Rough figures, taken from calculations and perturbed at random

* α-GaN, P_N-Cd_Ga: approximate HSE06 (remark: Cd_Ga–P_N(+5) can rearrange into a lower defect; Cd_Ga–P_N(+5) may not be converged; Cd_Ga–P_N can rearrange into a lower defect) association energy for Cd_Ga⁺¹ + P_N⁺¹ + 3 h⁺ -> (Cd_Ga–P_N)⁺⁵ (energy cost of separating the pair) 3.45 eV
* β-Ga2O3 (space group C2/m), C on O's site next to Zr on Ga's site: approximate HSE06 association energy for C_O⁻² + Zr_Ga⁺¹ -> (C_O–Zr_Ga)⁻¹ (energy cost of separating the pair) 1.03 eV
* α-Al₂O₃, v_Al-Si_Al: approximate HSE06 (remark: Si_Al–v_Al(+3) can rearrange into a lower defect; the host may rearrange around Si_Al–v_Al(+3); Si_Al–v_Al can rearrange into a lower defect; v_Al(+3) can rearrange into a lower defect; the host may rearrange around v_Al(+3); v_Al can rearrange into a lower defect) association energy for E_F at the VBM (energy cost of separating the pair) -0.5 eV